# Predictions of a model fitted to DFT for materials that may not exist

1. triclinic C6H9ClN4O5 (P-1, no. 2): ML-hybrid DFT (HSE06) predicted band gap 4.37 eV
2. monoclinic Hf7Zn16HoO32 (C2/m, no. 12): ML-hybrid DFT (HSE06) (remark: 4f levels left out) predicted band gap 0.00 eV
3. Ti2Be3Si (P63/mmc): ML-hybrid DFT (HSE06) predicted band gap 0.00 eV
4. monoclinic Mn3Ca2O8 (C2/m, no. 12): ML-hybrid DFT (HSE06) predicted band gap 3.42 eV
5. tetragonal Ba4PuSc (P4_12_12, no. 92): ML-hybrid DFT (HSE06) predicted band gap 0.00 eV
6. orthorhombic CdPb3F8 (Cccm, no. 66): ML-hybrid DFT (HSE06) predicted band gap 5.38 eV
7. Pt2GeTe3 (P-3m1): ML-hybrid DFT (HSE06) predicted band gap 0.00 eV
8. ScInAg5PdF14 (P2/m): ML-hybrid DFT (HSE06) predicted band gap 1.88 eV
9. Y2Cu3As4 (Cmcm): ML-HSEsol predicted band gap 0.00 eV
10. orthorhombic GdBiLi2O6 (P222_1, no. 17): ML-hybrid DFT (HSE06) predicted band gap 2.85 eV
11. Sr4Ta6O19 (I23): ML-hybrid DFT (HSE06) predicted band gap 3.74 eV
12. trigonal Bi2Ga2MgSe7 (P-3m1, no. 164): ML-DD-RSH-CAM with spin-orbit coupling predicted band gap 0.96 eV